Surrogate-model predictions

4H-SiC, nearest-neighbor pair of a Fe atom at an interstitial site and a Ga_Si substitution by surrogate HSE06 (remark: shallow levels aren't counted) → transition level above valence band (+1/0) 0.96 eV
sapphire (Al2O3), carbon replacing an aluminum atom next to phosphorus at an oxygen site by ML-estimated HSE06 (remark: shallow levels aren't counted) → +6/+4 thermodynamic level (from VBM) 0.32 eV
cubic BN, nearest-neighbour pair of Si substituting for B and the Sb_B substitutional defect by estimated HSE06 (remark: shallow levels aren't counted) → location of ε(+1/0) above the valence band edge 4.83 eV
tetragonal SrTiO3, first-neighbour pair formed by the C-on-Ti substitution and substitutional C on the Ti site by ML-HSE06 (remark: shallow levels aren't counted) → transition level for +2/+1 relative to the VBM 0.59 eV
bixbyite In2O3, S_O substitution next to a missing In atom by estimated HSE06 (remark: shallow levels aren't counted) → E(+5/+3) − E_VBM 1.4 eV
β-Ga2O3, 1NN complex of substitutional Sn on the Ga site with I substituting for O by ML-HSE06 (remark: shallow levels aren't counted) → transition level above valence band (+3/+2) 0.21 eV
rhombohedral LaAlO3, 1NN complex of C on the O sublattice with a single Fe interstitial by ML-estimated HSE06 (remark: shallow levels aren't counted) → transition level above valence band (+3/+2) 2.3 eV
β-Si3N4 in P63/m, In_Si-Y_Si complex by surrogate HSE06 (remark: shallow levels aren't counted) → location of ε(0/-1) above the valence band edge 0.75 eV
InGaZnO4 in P2/m, substitutional titanium on the indium sublattice beside nitrogen in place of one oxygen atom, an ordered alloy by ML-HSE06 (remark: shallow levels aren't counted) → +5/+1 level, VBM-referenced 0.73 eV
rutile SnO2, K_Sn-Mg_Sn complex by ML-HSE06 (remark: shallow levels aren't counted) → ε(-2/-3) above the valence band maximum 1.95 eV
zinc-blende GaAs in F-43m, single Mg atom replacing Ga directly beside one Re atom in place of a host Ga atom by surrogate HSE06 (remark: shallow levels aren't counted) → transition level above valence band (0/-1) 0.91 eV
romarchite (SnO), Al on Sn's site next to Na on Sn's site by estimated HSE06 (remark: shallow levels aren't counted) → transition level for 0/-2 relative to the VBM 0.54 eV
orthorhombic Si2N2O, substitutional In on the Si site directly beside As substituting for O by ML-predicted HSE06 (remark: shallow levels aren't counted) → 0/-1 charge-state transition energy above the VBM 2.36 eV
wurtzite GaN in P63mc, cadmium atom occupying a gallium site beside silver in place of one gallium atom by ML-HSE06 (remark: shallow levels aren't counted) → location of ε(0/-1) above the valence band edge 0.71 eV
zircon-type HfSiO4, Ge-on-Hf substitution and substitutional Al on the Si site on neighbouring sites by surrogate HSE06 (remark: shallow levels aren't counted) → +1/0 thermodynamic level (from VBM) 0.19 eV
silicon, Cr_i defect next to an interstitial Cr atom by ML-predicted HSE06 (remark: shallow levels aren't counted) → ε(+2/+1) − E_V 0.51 eV
zircon, ZrSiO4, W_Zr-Zr_O pair by ML-HSE06 (remark: shallow levels aren't counted) → energy of the -2/-3 transition above the valence band top 6.16 eV
monoclinic HfO2, W_Hf-Cu_i pair by ML-HSE06 (remark: shallow levels aren't counted) → ε(0/-1) − E_V 4.86 eV
HfZrO4 in Pc, complex of one Zn atom in place of a host Zr atom and Al substituting for Hf at nearest-neighbour separation, an ordered alloy by surrogate HSE06 (remark: shallow levels aren't counted) → thermodynamic -1/-3 level above the valence band 1.7 eV
alpha-Ge, single F interstitial immediately neighbouring Br on the Ge sublattice by ML-HSE06 (remark: shallow levels aren't counted) → energy of the +2/0 transition above the valence band top 0.57 eV
wurtzite AlN, Li on the Al site beside C substituting for Al by ML-estimated HSE06 (remark: shallow levels aren't counted) → 0/-1 thermodynamic level (from VBM) 1.58 eV
zinc-blende ZnTe, F atom occupying a Te site next to a Te vacancy by ML-estimated HSE06 (remark: shallow levels aren't counted) → transition level for +3/+1 relative to the VBM 0.73 eV
α-quartz SiO2 in P3221, Nb substituting for Si next to a Li interstitial by ML-estimated HSE06 (remark: shallow levels aren't counted) → +1/0 charge-state transition energy above the VBM 4.59 eV
rutile GeO2 in P42/mnm, P on O's site next to interstitial K by ML-HSE06 (remark: shallow levels aren't counted) → ε(+2/+1) − E_V 1.23 eV
CaF2 in Fm-3m, Cl on F's site next to F on Ca's site by ML-estimated HSE06 (remark: shallow levels aren't counted) → -1/-2 charge-state transition energy above the VBM 6.52 eV
monoclinic ZrO2 in P21/c, extra F atom between lattice sites in the first coordination shell of P at a site normally held by Zr by surrogate HSE06 (remark: shallow levels aren't counted) → thermodynamic charge transition level (+2/+1) from the valence band 0.39 eV
zinc-blende BAs, Mn at an interstitial site in the first coordination shell of substitutional C on the As site by ML-estimated HSE06 (remark: shallow levels aren't counted) → transition level above valence band (0/-1) 1.79 eV
hexagonal La2O3, Si at a site normally held by O in the first coordination shell of the C-on-O substitution by ML-estimated HSE06 (remark: shallow levels aren't counted) → energy of the +4/+2 transition above the valence band top 2.64 eV
3C-GaP, V_Ga defect directly beside the Se_P substitutional defect by estimated HSE06 (remark: shallow levels aren't counted) → (-1/-2) level measured from the valence band maximum 0.78 eV
cubic Y2O3 in Ia-3, interstitial Ni immediately neighbouring Be substituting for Y by ML-predicted HSE06 (remark: shallow levels aren't counted) → E(+1/0) − E_VBM 2.41 eV
zinc-blende ZnSe, Lu on Zn's site next to Re on Zn's site by ML-HSE06 (remark: shallow levels aren't counted) → transition level above valence band (+3/+2) 0.05 eV
diamond (C), Bi on C's site next to interstitial C by surrogate HSE06 (remark: shallow levels aren't counted) → energy of the -1/-2 transition above the valence band top 5.19 eV